Estimates for ideal, clean interfaces

formula  method  remark  work of separation [J/m²]
TaB(111) [Cmcm]/TaRuSb(110) [F-43m]  ML-r²SCAN+rVV10  this method failed a lab check: work of separation  3.79
Cmcm Zr3AlN(001) on Fm-3m SrF2(110)  ML-r²SCAN+rVV10  this method failed a lab check: work of separation  0.9
Au(111) [Fm-3m]/PtSi(100) [Pnma]  ML-r²SCAN+rVV10  -  2.35
CoPt(001) [P4/mmm]/Fe(110) [Im-3m]  ML-r²SCAN+rVV10  -  5.17
TiSi-terminated Mn5Si3-type Ti5Si3(0001) with a Nb(110) overlayer  ML-r²SCAN+rVV10  this method has passed no lab check, and failed one on pairs that react  3.99
La(001) on TiSi2(111) (C49 structure)  ML-r²SCAN+rVV10  this method has passed no lab check, and failed one on pairs that react  2.57
P6/mmm YGa2(10-11) on P4/mmm FePt(001)  ML-r²SCAN+rVV10  -  3.58
P4/mmm NbIr(101) on I41/amd Sn(100)  ML-r²SCAN+rVV10  -  2.79
WSi2(101) [I4/mmm]/ZrH2(101) [I4/mmm]  ML-r²SCAN+rVV10  -  2.69
TaSi2(10-10) [P6422]/NdOCl(001) [P4/nmm]  ML-r²SCAN+rVV10  this method failed a lab check: work of separation  0.73
orthorhombic perovskite-type LaInO3(100) with a Bi(0001) overlayer  ML-r²SCAN+rVV10  this method failed a lab check: a work of adhesion's change between two substrates  0.5
Na(111) [Im-3m]/CoB(001) [Pnma]  ML-r²SCAN+rVV10  -  1.75
Cr3Si(100) [Pm-3n]/TiSi2(010) [Cmcm]  ML-r²SCAN+rVV10  -  3.9
P63/mmc Hf(0001) on R-3m SrSn2As2(0001)  ML-r²SCAN+rVV10  -  1.59
Pm-3m TmAu(111) on Im-3m Li(100)  ML-r²SCAN+rVV10  -  1.77
MgPSe3(0001) [R-3]/InSe(0001) [P63/mmc]  ML-r²SCAN+rVV10  -  0.21
CaSnO3(01-12) [R-3]/MgGeAs2(100) [I-42d]  ML-r²SCAN+rVV10  -  1.39
Hf2N2S(0001) [P-3m1]/GeSb2Te4(0001) [R-3m]  ML-r²SCAN+rVV10  -  0.35
P63/mmc Ru(0001) on R-3m Bi2Te3(0001)  ML-r²SCAN+rVV10  this method failed a lab check: work of separation  1.59
ScB2(0001) [P6/mmm]/HfO2(101) [P42/nmc]  ML-r²SCAN+rVV10  this method failed a lab check: work of separation  2.13
SrSe(100) [Fm-3m]/ZnAl2O4(100) [Fd-3m]  ML-r²SCAN+rVV10  -  1.2
CaAg(001) [Cmcm]/MoO2(100) [P21/c]  ML-r²SCAN+rVV10  -  1.76
AgInO2(01-12) [R-3m]/BaHBr(001) [P4/nmm]  ML-r²SCAN+rVV10  -  0.51
LiAlGe(110) [F-43m]/TiO2(110) [P42/mnm]  ML-r²SCAN+rVV10  -  0.97